Output of a DFT surrogate for materials that may not exist (not simulated directly):

At the ML-r²SCAN+U level, the neutral point defect v<sub>Sn</sub> in Sn<sub>2</sub>TeO<sub>4</sub> (Pbca) (Sn-rich) shows an E<sub>f</sub> of 3.17 eV.